Surrogate-model predictions

Task: estimate the surrogate HSE06 result for a defect pair of Sr at the Hf position and Re at the Hf position (SrHf–ReHf) in baddeleyite-type HfO₂ (remark: shallow levels aren't counted).
Answer: transition level ε(3-/2-) measured from the VBM 5.3 eV

Q: What does ML-estimated HSE06 give for a defect pair of the O self-interstitial and Mn at the In position (Oᵢ–Mn_In) in bixbyite In₂O₃ (remark: shallow levels aren't counted)?
A: The transition level ε(+/2+) measured from the VBM is 0.67 eV.

Task: estimate the estimated HSE06 result for a defect pair of Mn at the Ga position and Ba at the Ga position (MnGa–BaGa) in hexagonal GaN (remark: shallow levels aren't counted).
Answer: transition level ε(+/2+) measured from the VBM 0.18 eV

Q: What does ML-estimated HSE06 give for a defect pair of F at an interstitial site and Zr at the Al position (Fᵢ–Zr_Al) in alpha-Al₂O₃ (remark: shallow levels aren't counted)?
A: The transition level ε(-/0) measured from the VBM is 6.59 eV.

Task: estimate the surrogate HSE06 result for Ca on Ti's site next to Nb on Ti's site in anatase TiO2 in I41/amd (remark: shallow levels aren't counted).
Answer: transition level ε(+/2+) measured from the VBM 0.69 eV

Q: What does surrogate HSE06 give for a defect pair of Nb at the Ga position and Mo at the Ga position (NbGa–MoGa) in cubic GaP (remark: shallow levels aren't counted)?
A: The transition level ε(+/2+) measured from the VBM is 0.71 eV.

Q: What does estimated HSE06 give for a defect pair of Sn at the Si position and B at the Hf position (SnSi–BHf) in zircon-type HfSiO₄ (remark: shallow levels aren't counted)?
A: The transition level ε(5-/4-) measured from the VBM is 7.18 eV.

Q: What does surrogate HSE06 give for a defect pair of the O self-interstitial and N at the O position (Oᵢ–N_O) in β-Ga₂O₃ (remark: shallow levels aren't counted)?
A: The transition level ε(0/+) measured from the VBM is 2.22 eV.

Task: estimate the surrogate HSE06 result for F on O's site next to interstitial Cl in MgO in Fm-3m (remark: shallow levels aren't counted).
Answer: transition level ε(0/+) measured from the VBM 3.3 eV

Task: estimate the ML-predicted HSE06 result for a defect pair of vanadium at the C position and S at the C position in 4H-SiC (remark: shallow levels aren't counted).
Answer: transition level ε(+/2+) measured from the VBM 1.74 eV

Q: What does estimated HSE06 give for a defect pair of an As-site vacancy and La at the Ga position (VAs–LaGa) in zinc-blende GaAs in F4̄3m, No. 216 (remark: shallow levels aren't counted)?
A: The transition level ε(-/+) measured from the VBM is 0.77 eV.

Q: What does estimated HSE06 give for a defect pair of Be at an interstitial site and substitutional S (Beᵢ–S_C) in cubic diamond (C) (remark: shallow levels aren't counted)?
A: The transition level ε(0/+) measured from the VBM is 3.38 eV.

Q: What does ML-HSE06 give for a defect pair of K at the Al position and Ca at the Al position (KAl–CaAl) in wurtzite AlN in P6₃mc, No. 186 (remark: shallow levels aren't counted)?
A: The transition level ε(-/0) measured from the VBM is 1.35 eV.

Task: estimate the ML-estimated HSE06 result for N on O's site next to Sr on Si's site in alpha-quartz SiO2 in P3221 (remark: shallow levels aren't counted).
Answer: transition level ε(0/+) measured from the VBM 2.41 eV

Task: estimate the ML-estimated HSE06 result for a defect pair of a Si-site vacancy and S at the Ge position (VSi–SGe) in zinc-blende SiGe in F4̄3m, No. 216 (ordered alloy phase) (remark: shallow levels aren't counted).
Answer: transition level ε(2-/-) measured from the VBM 0.92 eV

Task: estimate the ML-HSE06 result for Ca on La's site next to Cl on O's site in rhombohedral LaAlO3 in R-3c (remark: shallow levels aren't counted).
Answer: transition level ε(0/+) measured from the VBM 0.25 eV

Q: What does ML-estimated HSE06 give for Al on Zr's site next to Si on Zr's site in monoclinic ZrO2 in P21/c (remark: shallow levels aren't counted)?
A: The transition level ε(-/0) measured from the VBM is 1.01 eV.

Q: What does ML-HSE06 give for Ca on Ga's site next to interstitial Cr in CuAu-I ordered InGaAs2 in P-4m2 (an ordered alloy) (remark: shallow levels aren't counted)?
A: The transition level ε(0/+) measured from the VBM is 0.47 eV.

Task: estimate the ML-HSE06 result for a defect pair of Cl at the O position and Ca at the Cu position (ClO–CaCu) in cuprite Cu₂O (remark: shallow levels aren't counted).
Answer: transition level ε(0/2+) measured from the VBM 0.7 eV

Task: estimate the ML-estimated HSE06 result for Cu on Si's site next to Zr on Si's site in Si2N2O in Cmc21 (remark: shallow levels aren't counted).
Answer: transition level ε(2-/-) measured from the VBM 2.67 eV

Task: estimate the ML-predicted HSE06 result for a defect pair of H at an interstitial site and As at the O position (Hᵢ–As_O) in cubic Y₂O₃ (remark: shallow levels aren't counted).
Answer: transition level ε(0/2+) measured from the VBM 2.13 eV

Task: estimate the ML-estimated HSE06 result for a vacancy of Si next to interstitial N in diamond cubic Si in Fd-3m (remark: shallow levels aren't counted).
Answer: transition level ε(-/0) measured from the VBM 0.78 eV

Task: estimate the ML-predicted HSE06 result for a defect pair of Se at the O position and a Be-on-O antisite (SeO–BeO) in wurtzite BeO (remark: shallow levels aren't counted).
Answer: transition level ε(0/2+) measured from the VBM 3.93 eV

Q: What does estimated HSE06 give for Ga on O's site next to Zr on La's site in hexagonal La2O3 in P-3m1 (remark: shallow levels aren't counted)?
A: The transition level ε(2+/4+) measured from the VBM is 2.62 eV.

Q: What does ML-predicted HSE06 give for a defect pair of Cu at an interstitial site and Te at the As position (Cuᵢ–Te_As) in zinc-blende AlAs (remark: shallow levels aren't counted)?
A: The transition level ε(0/2+) measured from the VBM is 1.45 eV.

Task: estimate the surrogate HSE06 result for a defect pair of Sn at the Zn position and B at the In position (SnZn–BIn) in ZnGaInO₄ in P2/m, No. 10 (ordered alloy phase) (remark: shallow levels aren't counted).
Answer: transition level ε(+/2+) measured from the VBM 2.92 eV

Task: estimate the estimated HSE06 result for interstitial F next to interstitial K in rutile GeO2 in P42/mnm (remark: shallow levels aren't counted).
Answer: transition level ε(+/2+) measured from the VBM 0.01 eV

Q: What does ML-predicted HSE06 give for a defect pair of W at the Si position and Nb at the Si position (WSi–NbSi) in zircon (ZrSiO₄) (remark: shallow levels aren't counted)?
A: The transition level ε(0/+) measured from the VBM is 4.45 eV.

Q: What does ML-predicted HSE06 give for B on N's site next to Ga on B's site in h-BN in P63/mmc (remark: shallow levels aren't counted)?
A: The transition level ε(+/2+) measured from the VBM is 0.93 eV.

Q: What does ML-estimated HSE06 give for Hf on W's site next to Mo on W's site in 2H-WS2 in P63/mmc (remark: shallow levels aren't counted)?
A: The transition level ε(2-/-) measured from the VBM is 0.6 eV.

Q: What does estimated HSE06 give for C on O's site next to N on O's site in wurtzite ZnO in P63mc (remark: shallow levels aren't counted)?
A: The transition level ε(-/+) measured from the VBM is 1.96 eV.

Task: estimate the ML-estimated HSE06 result for a defect pair of a P-on-In antisite and Mo at the In position (PIn–MoIn) in ZB InP (remark: shallow levels aren't counted).
Answer: transition level ε(2+/3+) measured from the VBM 0.48 eV